# Surrogate-model predictions for materials that may not exist

crystal	theory	remark	work of separation [J/m²]
Cd (0001) on top of ZrO2 (111) (baddeleyite type)	ML-r2SCAN+rVV10	this method failed a lab check	0.52
Zn(0001) on LaAlO3(10−10) (rhombohedral perovskite structure)	ML-r2SCAN+rVV10	this method failed a lab check	0.71
Rh (001) on top of ZrO2 (001) (tetragonal zirconia type)	ML-r2SCAN+rVV10	this method failed a lab check	1.77
Ru (0001) on top of rutile-structured SnO2 (101)	ML-r2SCAN+rVV10	this method failed a lab check	2.48
Pb(001) on MgGa2O4(001) (spinel structure)	ML-r2SCAN+rVV10	this method failed a lab check	0.42
CoAl (110) on top of rutile-structured SnO2 (100)	ML-r2SCAN+rVV10	this method failed a lab check	2.48
Sb(0001) on YTaO4(−111) (M′-fergusonite structure)	ML-r2SCAN+rVV10	this method failed a lab check	0.33
Os (0001) on top of anti-CdI2-structured Ta2C (01−11)	ML-r2SCAN+rVV10	this method failed a lab check	4.91
TiN(001) on B-ended ScB2(11−21) (aluminium diboride structure)	ML-r2SCAN+rVV10	this method failed a lab check	2.36
Cu3Au(111) on C(001) (diamond structure)	ML-r2SCAN+rVV10	this method failed a lab check	2.71
Ni (111) on top of antifluorite-structured Li2O (111)	ML-r2SCAN+rVV10	this method failed a lab check	0.73
Fe (110) on top of fluorite-structured BaF2 (111)	ML-r2SCAN+rVV10	this method failed a lab check	0.64